Machine-learning estimates, not calculations

Formula  Symmetry  System  Theory  Remark  Result
h-BN  -  C on B's site next to Cd on B's site  ML-predicted HSE06  shallow levels aren't counted  +1/0 charge-state transition energy above the VBM 0.83 eV
low quartz (SiO2)  -  K_i defect adjacent to a single Na interstitial  surrogate HSE06  -  binding energy associated with K_i(+1) + Na_i(+1) → K_i–Na_i(+2) -0.96 eV
wurtzite ZnO  -  nearest-neighbor pair of interstitial Zn and an Al_Zn substitution  surrogate HSE06  -  fixed-charge binding energy (q = +1) -0.68 eV
GeO$_{2}$  P4$_{2}$/mnm  interstitial vanadium diffusion, rutile, q = 0  estimated HSE06  -  migration barrier 0.97 eV
4H-SiC  -  first-neighbour pair formed by the Si interstitial and substitutional In on the C site  ML-estimated HSE06  shallow levels aren't counted  thermodynamic +3/+2 level above the valence band 0.39 eV
InGaZnO4  P2/m  nearest-neighbor pair of an In vacancy and Be in place of one In atom, an ordered alloy  ML-estimated HSE06  -  complex binding energy for total charge 0 1.04 eV
wurtzite GaN  -  Cd_Ga-N_i pair  ML-predicted HSE06  shallow levels aren't counted  location of ε(+1/0) above the valence band edge 0.96 eV
HfO2  P21/c  Bi interstitial [-1], monoclinic  estimated HSE06  -  activation energy for migration 1.79 eV
zircon (ZrSiO4)  -  O interstitial beside N at an O site  ML-predicted HSE06  shallow levels aren't counted  +5/+4 level, VBM-referenced 0.3 eV
β-Si3N4  -  Sc_Si-K_i complex  ML-estimated HSE06  -  binding energy, neutral complex from neutral partners 5.84 eV
C  Fd-3m  Lu_C-Mg_C complex  ML-HSE06  -  defect-pair binding energy for Lu_C(0) + Mg_C(0) → Lu_C–Mg_C(0) 6.84 eV
zinc-blende GaAs  -  nearest-neighbour pair of the K_i defect and an extra Cr atom between lattice sites  ML-estimated HSE06  -  binding energy (positive if they attract) (between neutral defects) 0.26 eV